* Cs2BaF4 (space group I4/mmm, tetragonal): ML-r2SCAN hole effective mass mh* 3.2 m₀